Estimates for ideal, clean interfaces

cubic PtSn2(111)/tetragonal Ti5Si4(100) stack by ML-predicted r2SCAN+rVV10 -> separation work 2.1 J/m^2
tetragonal WB(112)/cubic NaCl(100) stack by ML-predicted r2SCAN+rVV10 (remark: this method failed a lab check: work of separation) -> separation work 0.5 J/m^2
tetragonal TiAl3(101)/rhombohedral Sr2NI(10-14) stack by ML-predicted r2SCAN+rVV10 (remark: this method failed a lab check: work of separation) -> separation work 1.4 J/m^2
hexagonal TaS2(0001)/full-Heusler Co2FeSi(100) stack by ML-predicted r2SCAN+rVV10 -> separation work 2 J/m^2
hexagonal La(0001)/hexagonal YB2(11-20) stack by ML-predicted r2SCAN+rVV10 -> separation work 2.5 J/m^2
cubic MgAg(100)/tetragonal Ir3Si(001) stack by ML-predicted r2SCAN+rVV10 -> separation work 3.5 J/m^2
tetragonal CdGeAs2(110)/tetragonal AgInS2(110) stack by ML-predicted r2SCAN+rVV10 -> separation work 1.2 J/m^2
orthorhombic AlInN2(010) [wurtzite (10-10)]/wolframite-type InNbO4(010) stack by ML-predicted r2SCAN+rVV10 -> separation work 2.2 J/m^2
tetragonal Sn(110)/full-Heusler Co2FeGa(100) stack by ML-predicted r2SCAN+rVV10 -> separation work 2.9 J/m^2
hexagonal WC(10-10)/tetragonal NbRu(110) stack by ML-predicted r2SCAN+rVV10 -> separation work 5.4 J/m^2
P42/mnm Ti2N(111) on I41/amd Mg2NF(101) by ML-predicted r2SCAN+rVV10 (remark: this method failed a lab check: work of separation) -> separation work 1.4 J/m^2
Pnma YF3(101) on R3m InSe(0001) by ML-predicted r2SCAN+rVV10 -> separation work 0.3 J/m^2
Li(110) on HfO2(111) (baddeleyite structure) by ML-predicted r2SCAN+rVV10 (remark: this method failed a lab check: a work of adhesion's change between two substrates) -> ideal work of separation (W_sep) 1.2 J/m^2
Pbam Ru5Si3(110) on P63/mmc MnTe(0001) by ML-predicted r2SCAN+rVV10 (remark: this method failed a lab check: work of separation) -> separation work 2 J/m^2
face-centered cubic Pb(100)/α-GaGeTe(0001) stack by ML-predicted r2SCAN+rVV10 (remark: this method failed a lab check: work of separation) -> separation work 0.3 J/m^2
cubic InSb(110)/zircon-type ThSiO4(100) stack by ML-predicted r2SCAN+rVV10 -> separation work 0.7 J/m^2
hexagonal MoSe2(0001)/PbFCl-type LaSF(001) stack by ML-predicted r2SCAN+rVV10 -> separation work 0.3 J/m^2
body-centered cubic Nb(110)/orthorhombic FeAl6(111) stack by ML-predicted r2SCAN+rVV10 -> separation work 3.6 J/m^2
P63/mmc Be(0001) on P3121 BaZnO2(01-12) by ML-predicted r2SCAN+rVV10 (remark: this method failed a lab check: work of separation) -> separation work 1.8 J/m^2
tetragonal SnO2(100)/antifluorite Na2O(110) stack by ML-predicted r2SCAN+rVV10 -> separation work 1.4 J/m^2
P2/c ZnWO4(010) on Pnma Ca2Si(100) by ML-predicted r2SCAN+rVV10 -> separation work 1.1 J/m^2
Pm-3m SrTl(110) on F-43m InP(110) by ML-predicted r2SCAN+rVV10 (remark: this method failed a lab check: work of separation) -> separation work 1.5 J/m^2
Pm-3m FeNi3(100) on P63/mmc V2AlC(0001) by ML-predicted r2SCAN+rVV10 -> separation work 6 J/m^2
Im-3m Cs(100) on Pnnm PtO2(110) by ML-predicted r2SCAN+rVV10 (remark: this method failed a lab check: work of separation) -> separation work 2.4 J/m^2
cubic PtSn2(110)/tetragonal AgInSe2(101) stack by ML-predicted r2SCAN+rVV10 (remark: this method failed a lab check: work of separation) -> separation work 0.7 J/m^2
MgCu2-type YPt2(110)/cubic ScPt(110) stack by ML-predicted r2SCAN+rVV10 -> separation work 3.1 J/m^2
rutile-type RuO2(101)/monoclinic Te2O5(001) stack by ML-predicted r2SCAN+rVV10 (remark: this method failed a lab check: work of separation) -> separation work 1.3 J/m^2
Ca(001) deposited on ZrO2(001) (tetragonal zirconia structure) by ML-predicted r2SCAN+rVV10 (remark: this method failed a lab check: a work of adhesion's change between two substrates) -> ideal work of separation (W_sep) 1.5 J/m^2
C2/m Ta2Te3(20-1) on P-3m1 CaMg2As2(10-11) by ML-predicted r2SCAN+rVV10 (remark: this method failed a lab check: work of separation) -> separation work 0.4 J/m^2
Fm-3m Co(110) on P4/mmm MnIr(112) by ML-predicted r2SCAN+rVV10 -> separation work 4.4 J/m^2
I4/mmm WSi2(001) on Pnma SrCaGe(001) by ML-predicted r2SCAN+rVV10 (remark: this method failed a lab check: work of separation) -> separation work 1.8 J/m^2
Rh(001) deposited on TaN(110) (rock salt structure) by ML-predicted r2SCAN+rVV10 (remark: this method has passed no lab check, and failed one on pairs that react) -> ideal work of separation (W_sep) 5.2 J/m^2